Compound  Space group  System  Theory  Remark  Charge-state transition level (+1/0) referenced to the VBM [eV]
sodium gold antimonide (Na2AuSb)  Cmcm, orthorhombic  Sb-site Te (Te_Sb)  ML-r2SCAN+rVV10 with HSE06 band edges  further charges may be stable  0.67
Sr4N2AtBr  R-3m  At on N's site  ML-hybrid DFT (HSE06)  further charges may be stable  2.57
LiNb3O8  C2/c  interstitial H  ML-DD-RSH-CAM  further charges may be stable  4.75
Cd3SeS2  Fdd2, orthorhombic  Se-on-Cd antisite (Se_Cd)  ML-DD-RSH-CAM  further charges may be stable  0.97
Zr2N2Se  P63/mmc, hexagonal  Zr-site La (La_Zr)  ML-r2SCAN with HSE06 band edges  further charges may be stable  0.01
silver zinc vanadium oxide (AgZnVO4)  Pnma, orthorhombic  Ag-site Si (Si_Ag)  ML-hybrid DFT (HSE06)  further charges may be stable  2.61
MgPdF6  R-3  interstitial F  ML-r2SCAN with HSE06 band edges  further charges may be stable  0.87
AgMgHgAlO4  P2/m  interstitial Mg  ML-hybrid DFT (HSE06)  further charges may be stable  1.95
calcium zinc molybdenum nitride (Ca2ZnMoN4)  Pmn21, orthorhombic  Zn-site Zr (Zr_Zn)  ML-hybrid DFT (HSE06)  further charges may be stable  2.82
magnesium zinc selenide (MgZn2Se3)  Imm2, orthorhombic  Zn-site Nd (Nd_Zn)  ML-hybrid DFT (HSE06)  further charges may be stable; 4f levels left out  2.76
sodium platinum hydride (Na2PtH6)  Fm-3m, cubic  Li interstitial (Li_i)  ML-r2SCAN with HSE06 band edges  further charges may be stable  4.39
SrAl2Sb2O7  R-3, rhombohedral  O-site Pd (Pd_O)  ML-hybrid DFT (HSE06)  further charges may be stable  1.43